Estimates for ideal, clean interfaces

[ML-r2SCAN+rVV10] Co(0001) on TaN-ended TaN(10−11) (tungsten carbide structure) (remark: this method has passed no lab check, and failed one on pairs that react): work of interfacial separation per unit area = 3.79 J m⁻²
[ML-r2SCAN+rVV10] fcc Au(100)/cubic Nb3Ge(100) interface: interface separation energy = 3.59 J m⁻²
[ML-r2SCAN+rVV10] cubic Laves phase ZrW2(111)/orthorhombic SrCaSn(100) interface (remark: this method failed a lab check: work of separation): interface separation energy = 2.15 J m⁻²
[ML-r2SCAN+rVV10] trigonal CaMg2N2(10-11)/monoclinic HfO2(10-1) interface: interface separation energy = 1.68 J m⁻²
[ML-r2SCAN+rVV10] cubic ScPt(110)/hexagonal Zr(0001) interface: interface separation energy = 3.08 J m⁻²
[ML-r2SCAN+rVV10] rutile IrO2(110)/cubic Na2Se(111) interface (remark: this method failed a lab check: work of separation): interface separation energy = 1.09 J m⁻²
[ML-r2SCAN+rVV10] CsCl-type NdHg(110)/orthorhombic Ag3Sn(100) interface: interface separation energy = 1.73 J m⁻²
[ML-r2SCAN+rVV10] P-3m1 Ag2F(01-11) on Pbcn Mo2C(111): interface separation energy = 2.8 J m⁻²
[ML-r2SCAN+rVV10] rhombohedral CuInO2(11-20)/cubic SrTiO3(110) interface: interface separation energy = 1.06 J m⁻²
[ML-r2SCAN+rVV10] Im-3m Li(100) on Fddd InOF(011) (remark: this method failed a lab check: work of separation): interface separation energy = 2.68 J m⁻²
[ML-r2SCAN+rVV10] cubic CoSi(100)/rhombohedral LiPb(10-11) interface: interface separation energy = 1.74 J m⁻²
[ML-r2SCAN+rVV10] trigonal La2O3(0001)/fluorite-type HgF2(111) interface: interface separation energy = 1.51 J m⁻²
[ML-r2SCAN+rVV10] CsCl-type SmRh(110)/β-PbF2(111) interface (remark: this method failed a lab check: work of separation): interface separation energy = 1.67 J m⁻²
[ML-r2SCAN+rVV10] hexagonal Sr(10-11)/monoclinic ZrTe3(001) interface: interface separation energy = 1.67 J m⁻²
[ML-r2SCAN+rVV10] rhombohedral KPrS2(10-14)/cubic NaBr(110) interface: interface separation energy = 0.43 J m⁻²
[ML-r2SCAN+rVV10] monoclinic TiO(20-1)/tetragonal AgLaOS(102) interface (remark: this method failed a lab check: work of separation): interface separation energy = 1.67 J m⁻²